Estimates for ideal, clean interfaces

P4/mmm FePt(001) on Fm-3m LaP(100) by estimated r2SCAN+rVV10 (remark: this method failed a lab check: work of separation) -> interfacial work of separation 2.42 J/m^2
LiO (11-20) covered by RbI (110) by estimated r2SCAN+rVV10 -> interfacial work of separation 0.55 J/m^2
Sr3SnO (100) covered by Hf2Ge (101) by estimated r2SCAN+rVV10 -> interfacial work of separation 1.63 J/m^2
Mo2N (100) with a Mg (0001) overlayer by estimated r2SCAN+rVV10 (remark: this method has passed no lab check, and failed one on pairs that react) -> interfacial work of separation 2.33 J/m^2
LiPd (10-11) covered by NiMnSb (111) by estimated r2SCAN+rVV10 -> interfacial work of separation 2.67 J/m^2
Hf3Al3C5 (0001) covered by Sr (0001) by estimated r2SCAN+rVV10 -> interfacial work of separation 1.58 J/m^2
Mo3Ge (100) covered by ScPt3 (100) by estimated r2SCAN+rVV10 -> interfacial work of separation 4.09 J/m^2
SnS2 (0001) covered by Ti2InN (0001) by estimated r2SCAN+rVV10 (remark: this method failed a lab check: work of separation) -> interfacial work of separation 4.2 J/m^2
Im-3m Nb(110) on P21/m ZrSe3(001) by estimated r2SCAN+rVV10 (remark: this method failed a lab check: work of separation) -> interfacial work of separation 3.19 J/m^2
SiC (111)A (F-43m) covered by TiW (100) [bcc (100)] by estimated r2SCAN+rVV10 (remark: this method failed a lab check: work of separation) -> interfacial work of separation 5.24 J/m^2
YSF (0001) covered by MnPt (001) by estimated r2SCAN+rVV10 (remark: this method failed a lab check: work of separation) -> interfacial work of separation 0.79 J/m^2
KMgH3 (110) covered by PtSn (10-10) by estimated r2SCAN+rVV10 (remark: this method failed a lab check: work of separation) -> interfacial work of separation 0.86 J/m^2
Ga3PO7 (11-20) covered by LaSn3 (110) by estimated r2SCAN+rVV10 (remark: this method failed a lab check: work of separation) -> interfacial work of separation 2.33 J/m^2
Ta2Ni (211) covered by LaMg (100) by estimated r2SCAN+rVV10 -> interfacial work of separation 2.68 J/m^2
P63/mmc Ti2GaC(0001) on C2/c Nb2O5(100) by estimated r2SCAN+rVV10 (remark: this method failed a lab check: work of separation) -> interfacial work of separation 4.42 J/m^2
N-terminated tungsten carbide-type TaN (0001) with a La (001) overlayer by estimated r2SCAN+rVV10 (remark: this method has passed no lab check, and failed one on pairs that react) -> interfacial work of separation 5.28 J/m^2